Rough figures, taken from calculations and perturbed at random

{"formula": "zinc-blende ZnSe", "case": "Ni_int(0)", "xc": "approximate r2SCAN", "migration barrier (in all three dimensions) [eV]": 0.57}